This document contains no calculations or measurements, only machine-learned estimates of what each named method would give. Some random noise has been added.

The value we adopt for the estimated DFT-r2SCAN segregation energy per dopant atom of Sn substituting for Si at the interface that SiGe3(001) forms with a-Tm0.7Al0.3O0.91N0.39 (remark: an idealized interface; a learned potential made the glass) is -0.49 eV.
Modelling the Gd (hcp)/Si(100) heterointerface hosting one Na atom in an interstitial position (remark: an idealized interface) with estimated DFT-r2SCAN, one finds that the best-site segregation energy is about -2.5 eV.
Entry for the (S_O + Cd_Hf) complex in o-HfO2 (Pca2_1, #29): estimated DFT-HSE06 binding energy for neutral defects (energy cost of separating the pair) = about 1.2 eV.
The segregation energy (best interface site versus semiconductor bulk, negative values favour pile-up) for a single Si atom replacing Ge at the Ge(111) face beneath a layer of NbB (relaxed from COD 1511254) (remark: an idealized interface), according to estimated DFT-r2SCAN, is -0.3 eV.
Question: For the vacancy-dopant cluster ZnGaV in Ge, what is the total binding energy (energy released on assembling the neutral cluster from isolated neutral defects) in estimated DFT-HSE06? Answer: 1.5 eV.
Note that the estimated r²SCAN+rVV10 work of separation (relaxed separated slabs minus the joined interface, per unit area, with the impurity on its preferred side) for the Rh(111)/rock salt-structured LiF(110) interface after the addition of 1.2e15 Mg atoms per square centimetre (remark: this method failed a lab check: a work of adhesion's change between two substrates) is 0.7 J/m2.
Entry for an interstitial O atom held at the vacancy-dopant cluster C2V in diamond-cubic Ge (Fd-3m): estimated DFT-HSE06 interstitial trapping energy (energy before capture minus energy after, neutral charge states throughout) = 2.40 eV.
Here the relaxed work of adhesion for the Pt(111)-on-SiO2(101) (α-cristobalite type) interface carrying O impurities at 4.9e14 cm⁻² (remark: not checked against measurements) is given by estimated DFT-r2SCAN as 0.1 J/m2.
As for an interstitial Zr atom located at the Si(111)/Nb3Ge boundary (remark: an idealized interface), the segregation energy (energy change on moving the dopant from inside the semiconductor to its most stable interface site) with estimated DFT-r2SCAN comes out at -3.5 eV.
Next is Zr in an interstitial position paired with In at the La position in rhombohedral perovskite lanthanum aluminate, where estimated DFT-HSE06 puts the binding energy E$_b$ (positive means attraction) for neutral defects at 4.83 eV.
Within the estimated DFT-HSE06 approximation, the complex binding energy for neutral pair from neutral constituents (energy cost of separating the pair) for vanadium on La's site next to interstitial Pt in hexagonal La2O3 (P-3m1) takes the value about 1.9 eV.
[estimated DFT-r2SCAN] The minimum segregation energy (interface minus semiconductor interior, at the most favourable site) for one Co atom in an interstitial position at the Si(111) face beneath a layer of NiGe (remark: an idealized interface) is about -2.12 eV.
In the estimated DFT-r2SCAN description of the Zr/Ge(100) interface with an extra H atom between lattice sites (remark: an idealized interface), the segregation energy per dopant atom is -1.4 eV.
